Estimates, from a fitted model

Columns: ML-estimated energy gap [eV]; ML-estimated Debye characteristic temperature [K]; ML-estimated total thermal conductivity [W/(cm K)]; ML-estimated Young modulus [GPa]; ML-estimated enthalpy of formation ΔH_f [eV atom⁻¹]
cubic Cs2TeF1.5Cl4.5 (No. 225) is 3.03, 134, 0.00396, 16, -1.70
Cu2MnSnS2.16Se1.84 is 1.45, 241, 0.0194, 58, -0.53
Cu0.93Ag1.07ZnSnS4 is 1.57, 266, 0.0160, 64, -0.54
rhombohedral LaCsTe3O8 (No. 148) is 3.47, 225, 0.0107, 51, -1.84
Hf0.6Ti0.4Se2 is 0.39, 204, 0.0287, 56, -1.36
V0.95Si0.05O2 is 0.71, 573, 0.0314, 170, -2.51
SnH5CI1.3Br1.7N2 is 1.97, 152, 0.0106, 14, -0.35
hexagonal Ta2NaCa3O9 (No. 194) is 4.90, 444, 0.0212, 150, -3.20
CdCu1.4SiAg0.6S4 is 2.53, 283, 0.0091, 69, -0.62
PbTe0.9972Br0.0028 is 0.31, 168, 0.0214, 60, -0.37
Mg3As2S8 is 2.51, 308, 0.0227, 49, -0.86
TlSbO2 is 2.27, 181, 0.0203, 38, -1.19
Ba4CaB8MoO20 is 3.64, 385, 0.0239, 80, -2.89
Ag3NbS3.9Se0.1 is 2.37, 182, 0.0088, 31, -0.52
Ag7B3O8 is 2.21, 204, 0.0153, 38, -1.16
ScYSe2S7 is 1.78, 254, 0.0183, 41, -1.11
Cu3NbS3.58Se0.42 is 2.48, 289, 0.0292, 65, -0.70
Li2In0.06Al1.94GeS6 is 3.78, 342, 0.0249, 50, -1.17
Pt0.7Pd0.3N is 0.47, 302, 0.353, 170, 0.27
Zr3Ba9Si2Se19 is 1.78, 199, 0.0051, 51, -1.85
Cd0.88Zn0.12Te is 1.59, 165, 0.0247, 40, -0.52
Rb3Al13S21 is 3.90, 289, 0.0176, 41, -1.45
Bi3WI3O6 is 1.72, 179, 0.0103, 60, -1.33
Ca3Bi2P4O16 is 4.12, 411, 0.0202, 100, -2.62